Estimated by a model fitted to DFT

| formula | case | method | migration barrier [eV] |
|---|---|---|---|
| SiC | Hf_i with charge 0, 3C | estimated r2SCAN | 1.76 |